Mg2Ge2As3P (C2), at 300 K by ML-r2SCAN meta-GGA => median mean free path of heat carriers 177 nm
barium tin oxide (Ba6SnO8) (Fm-3m), absolute temperature 300 K by ML-r2SCAN meta-GGA => median mean free path of heat carriers 15 nm
Sb2O5 (Cm), at 300 K by ML-r2SCAN meta-GGA => median mean free path of heat carriers 47 nm
BaSmO2I (Cmcm), absolute temperature 300 K by ML-r2SCAN meta-GGA => median mean free path of heat carriers 13 nm
indium aluminum arsenide (InAl7As8) (F-43m), absolute temperature 300 K by ML-r2SCAN meta-GGA => median mean free path of heat carriers 268 nm
ZnGa2Se3S (P1), at 300 K by ML-r2SCAN meta-GGA => median mean free path of heat carriers 128 nm
HfSiTe4 (Cmc21), absolute temperature 300 K by ML-r²SCAN+rVV10 => median mean free path of heat carriers 51 nm
Mg2FeCoO6 (R3), at 300 K by ML-r²SCAN+U => median mean free path of heat carriers 48 nm